1. Mg$_{3}$Zn$_{4}$Te$_{7}$ (C2, No. 5): ML-r2SCAN meta-GGA predicted energy band gap 2.23 eV